Surrogate-model predictions

According to estimated r2SCAN, vacancy-mediated C_O (V_O partner) with charge -2 in HfO2 in P21/c (monoclinic) has a kinetic barrier to long-range diffusion of 3.25 eV.

At the ML-predicted HSE06 level, the Ag_C-Sn_C pair in 4H-SiC shows a pair binding energy (Ag_C(-2) + Sn_C(0) → Ag_C–Sn_C(-2)) of 0.48 eV.